Machine-learning estimates, not calculations

α-quartz silicon(IV) oxide, vanadium interstitial adjacent to Sn replacing Si; ML-HSE06 (remark: shallow levels aren't counted); (0/−1) CTL below the CBM: 1.36 eV
C in Fd-3m, interstitial Mn paired with the Sn-on-C substitution at nearest-neighbour distance; ML-estimated HSE06; binding energy (positive if they attract) (Sn_C(0) + Mn_i(+2) → Sn_C–Mn_i(+2)): 0.63 eV
zinc-blende GaAs, Be on Ga's site next to Y on Ga's site; ML-predicted HSE06; equilibrium binding energy at mid-gap: 0.13 eV
BAs in F-43m, Ge interstitial carrying total charge +2, zinc-blende; ML-predicted HSE06; rate-limiting migration barrier: 2.03 eV
TiO2, Pt(i) in the +4 charge state, anatase; ML-r2SCAN; migration enthalpy: 1.73 eV
SiC, Cr_i [+2], 4H; ML-estimated r2SCAN; diffusion barrier: 3.16 eV
Y2O3 in Ia-3, S_int [-2], bixbyite; estimated r2SCAN; migration enthalpy: 1.63 eV
monoclinic HfO2 in P21/c, nearest-neighbor pair of a nickel interstitial and boron substituting for hafnium; ML-estimated HSE06 (remark: shallow levels aren't counted); energy of the -1/-2 transition above the valence band top: 5.02 eV
rutile SnO2 in P42/mnm, Al_Sn-Si_O pair; surrogate HSE06; binding energy evaluated at mid-gap: 3.3 eV
zinc-blende InP, Be_In substitution next to a Zr atom occupying an In site; ML-predicted HSE06; binding energy at E_F = the valence band's top: 0.28 eV
germanium, C on Ge's site next to Sb on Ge's site; ML-estimated HSE06; binding energy with pair and constituents neutral: 0.06 eV
diamond cubic Si, Bi on Si's site next to Br on Si's site; ML-estimated HSE06; neutral-state association energy: 1.25 eV
tetragonal SrTiO3, F substituting for O directly beside Re at a site normally held by Ti; estimated HSE06; binding energy associated with F_O(+1) + Re_Ti(-1) → F_O–Re_Ti(0): -0.04 eV
monoclinic ZrO2, Li on the Zr sublattice adjacent to a single C interstitial; ML-predicted HSE06 (remark: shallow levels aren't counted); transition level for -1/-2 relative to the VBM: 3.65 eV
θ-Al2O3 in C2/m, one Cd atom in place of a host Al atom immediately neighbouring Ga substituting for Al; estimated HSE06 (remark: shallow levels aren't counted); CBM-referenced depth of ε(0/-1): 5.58 eV
MgO in Fm-3m, complex of the C-on-O substitution and a single K interstitial at nearest-neighbour separation; ML-predicted HSE06; complex binding energy with E_F at the valence band's top: -1.82 eV
AlAs, Au(i) in the +1 charge state, zinc-blende; ML-HSE06; long-range migration barrier: 0.45 eV
wurtzite ZnO, interstitial manganese paired with a zinc atom at an interstitial site; ML-predicted HSE06 (remark: shallow levels aren't counted); (+3/+2) level measured from the valence band maximum: 1.04 eV
beta-Si3N4 in P63/m, Na occupying one Si site next to the H_i defect; surrogate HSE06; binding energy in the neutral charge state: 4.92 eV
fluorite CeO2, gallium atom occupying a cerium site next to a lithium interstitial; ML-HSE06; binding energy (positive if they attract) (Ga_Ce(0) + Li_i(+1) → Ga_Ce–Li_i(+1)): 0.72 eV
Hf0.5Zr0.5O2 in hafnia's polar orthorhombic form, with Hf and Zr in alternate (001) planes, V_Hf defect adjacent to Ca on the Zr sublattice; surrogate HSE06 (remark: shallow levels aren't counted); -3/-4 thermodynamic level (from VBM): 2.09 eV
WS2, Br(i) with charge -1, bulk 2H; surrogate r2SCAN; long-range migration barrier: 1.02 eV
zinc-blende SiGe in F-43m, 1NN complex of Br on the Ge sublattice with Na at an interstitial site, an ordered alloy; surrogate HSE06; binding energy with pair and constituents neutral: 1 eV
monoclinic Ga2O3, Cr interstitial in the first coordination shell of interstitial Ga; ML-estimated HSE06; binding energy (positive if they attract) (Cr_i(0) + Ga_i(+1) → Cr_i–Ga_i(+1)): 0.84 eV
GaSb in F-43m, C migration by the interstitial mechanism, zinc-blende, charge +2; ML-r2SCAN; migration barrier: 0.73 eV
HfSiO4 in I41/amd, As(O) diffusing via V(O) with charge -1, zircon-type; ML-predicted HSE06; migration barrier: 4.19 eV
w-AlN, substitutional phosphorus on the aluminum sublattice beside carbon in place of one nitrogen atom; ML-HSE06 (remark: shallow levels aren't counted); transition level below conduction band (+2/+1): 5.49 eV